Estimates, from a fitted model

Columns: ML-estimated E_g [eV]; ML-estimated bulk modulus [gigapascals]; ML-estimated heat of formation [eV/atom]; ML-estimated volume per atom [Å^3]; ML-estimated highest zone-center phonon frequency [cm⁻¹]
LiCrS$_{1.9}$Se$_{0.1}$: 1.4 66 -1.18 15.69 387
Na$_4$WO$_5$: 3.8 63 -2.16 12.32 754
Sr$_2$PtHfS$_{0.1}$O$_{5.9}$: 2.6 170 -2.76 12.93 828
K$_2$PdGe$_{0.06}$P$_{1.94}$: 1.3 25 -0.59 26.3 499
TlBiSeO: 0.60 44 -0.74 23.4 378
Rb$_3$CuClO$_4$: 2.5 25 -1.20 20.6 924
Cu$_{1.82}$Zn$_{0.1}$O$_{0.99}$N$_{0.09}$: 2.1 110 -0.55 12.92 729
EuHW$_{1.98}$Mo$_{0.02}$O$_8$: 3.9 100 -2.48 12.21 1478
Sr$_{0.41}$Ca$_{0.59}$CuO$_2$: 1.3 100 -1.99 12.65 594
Sn0.95Si0.05Te: 0.27 37 -0.29 31.5 72.6
TlS$_3$Bi: 1.1 33 -0.29 25.6 340
Nb6Pr6O17: 0.9 170 -3.22 13.10 649
H$_2$Sn$_6$S$_{13}$: 2.1 25 -0.40 22.8 1196
ScPdO(PO$_4$) (space group P$\bar{1}$, No. 2): 2.3 100 -2.57 12.27 1112
LaSm$_9$W$_3$O$_{18}$F$_{12}$: 3.9 130 -3.59 13.38 864
Ba$_6$S$_{11}$P$_4$O$_5$: 3.8 38 -2.04 23.2 971